{"compound": "Fe3Si on Si(001), with segregated Zr", "method": "ML-r2SCAN", "interface energy [J/m²]": 1.6}
{"compound": "MgGaAsSe", "space_group": "R3m", "system": "As-on-Se antisite defect, in the growth limit that most favours this defect", "method": "ML-r2SCAN+rVV10 with HSE06 band edges", "remark": "further charges may be stable", "formation energy with Fermi level in mid gap [eV]": 0.5}
{"compound": "amorphous W0.7Hf0.3O2 on Si3Ge", "method": "ML-r2SCAN with hybrid band edges", "remark": "a learned potential made the glass; this method failed a lab check", "electron barrier [eV]": 0.7}
{"compound": "Ni(BF₄)F", "space_group": "C2/c", "method": "ML-r2SCAN+U and HSE06", "electronic permittivity": 2.0}
{"compound": "glassy Al₀.₅₆B₀.₂₃Ta₀.₁₁P₀.₁O₁.₇₁", "method": "ML-r2SCAN+rVV10", "remark": "a learned potential made the glass", "density [g/cm³]": 3.5}
{"compound": "LaSi contact on AlGaN₂(0001)", "method": "ML-r2SCAN", "interface energy [J/m²]": 0.6}
{"compound": "Ca3Cd3Ga2SiTe7", "space_group": "P21/c", "system": "(010) surface", "method": "ML-r2SCAN", "ionization energy [eV]": 4.7}
{"compound": "Al(111) bonded to MnP-structured IrSi(011)", "method": "ML-r2SCAN+rVV10", "remark": "this method failed a lab check", "work of separation [J/m²]": 2.6}
{"compound": "Fr₂PtO₂ (301)", "space_group": "I4/mmm", "method": "ML-r2SCAN", "ionization energy [eV]": 3.0}
{"compound": "amorphous Hf98Al2 oxide", "method": "ML-r2SCAN with HSE06's shift", "remark": "a learned potential made the glass; this method failed a lab check", "estimated Tauc gap [eV]": 5.5}
{"compound": "ordered Ga₀.₃₇₅Al₀.₆₂₅N", "space_group": "I-43m", "method": "ML-r2SCAN", "estimated band gap [eV]": 3.7}
{"compound": "Rb3La(AsO4)2", "space_group": "Fdd2", "method": "ML-HSE06", "electronic permittivity": 2.8}
{"compound": "Ag₂Nb₂(V₂O₇)₃", "space_group": "P6₃/m", "method": "ML-r2SCAN", "mean electron mass [m_e]": 2.3}
{"compound": "C2/m TaAs2(20-1) on P63mc ZnO(10-10)", "method": "ML-r2SCAN+rVV10", "remark": "this method failed a lab check", "work of separation [J/m²]": 1.2}
{"compound": "Sr₁₀TeAs₄Se₂S (100)", "space_group": "C2/c", "method": "ML-r2SCAN+rVV10", "surface energy [J/m2]": 0.6}
{"compound": "t-ZrO₂(101)/cubic ScPd₃(110)", "method": "ML-r2SCAN+rVV10", "remark": "this method failed a lab check", "work of separation [J/m²]": 2.0}
{"compound": "AgCu₃O₂", "space_group": "R-3m", "system": "N at the O position", "method": "ML-HSE06", "remark": "further charges may be stable", "transition level above valence band (0/-1) [eV]": 0.7}
{"compound": "NaSbO₃/Ca₀.₅Pb₀.₅Hf₀.₂₅Ge₀.₇₅O₃ grown on GdScO₃(001)", "method": "an ML model of a dielectric-dependent hybrid with spin–orbit coupling", "remark": "this method failed a lab check", "electron barrier from the first layer into the second [eV]": 2.1}
{"compound": "crystalline Au₃Mo gate electrode on a-Al₂O₃", "method": "ML-r2SCAN", "remark": "a learned potential made the glass", "unrelaxed work of separation [J/m²]": 1.1}
{"compound": "Rh2P on CdSe(0001)", "method": "ML-r2SCAN with HSE06 band edges", "remark": "this method failed a lab check", "electron barrier [eV]": 0.0}
{"compound": "Na₂AgPS₄", "space_group": "Pmn2₁", "system": "temp. 300 K", "method": "ML-r2SCAN", "isotopically pure lattice thermal conductivity [W/(m K)]": 0.6}
{"compound": "amorphous Al88Co12 oxynitride with 50% N", "method": "ML-r2SCAN with HSE06's shift", "remark": "a learned potential made the glass; this method failed a lab check", "estimated Tauc gap [eV]": 3.6}
{"compound": "glassy Ge₀.₆₁Te₀.₃Sb₀.₀₉", "method": "ML-r2SCAN+rVV10", "remark": "a learned potential made the glass", "Young's modulus [GPa]": 43}
{"compound": "Ag₂GaTlSe₄", "space_group": "I-4", "system": "Si at the Ga position", "method": "ML-HSE06", "remark": "further charges may be stable", "transition level above valence band (+1/0) [eV]": 0.7}